- NaCr5SnSe10 (space group Pc): ML-DFT (r2SCAN) hole mass 1.86 m_e
- monoclinic Tm2CuB4O10 (space group P2_1/c): ML-DFT (r2SCAN) hole mass 18.9 m_e
- monoclinic BiGaCl4 (space group C2/c): ML-HSE06 with spin-orbit coupling where it matters, averaged at 300 K mean hole mass in HSE06 2.17 mₑ
- Fr2NaAmI6 (space group Fm-3m): ML-r²SCAN+rVV10 hole mass 2.10 m_e
- Zr4As2O13 (space group C2): ML-DFT (r2SCAN) hole mass 4.7 m_e
- rhombohedral Ca8In15Bi2OsO36 (space group R-3m): ML-DFT (r2SCAN) hole mass 10.9 m_e
- orthorhombic CsSiAsS5 (space group Pbam): ML-r²SCAN+rVV10 hole mass 3.8 m_e
- monoclinic Li3MnAsO6 (space group C2): ML-r²SCAN+U hole mass 6.4 m_e
- SrMg5Bi4 (space group P-3m1): ML-r²SCAN+rVV10 hole mass 0.277 m_e
- monoclinic Mg(IO3)2 (space group P2_1): ML-r²SCAN, averaged at 300 K, over all directions mean hole mass 5.1 mₑ
- Y3Fe4GaO12 (space group Amm2): ML-r²SCAN+U hole mass 2.44 m_e
- Sr3CaGa8O16 (space group Pna21): ML-DFT (r2SCAN) hole mass 13.3 m_e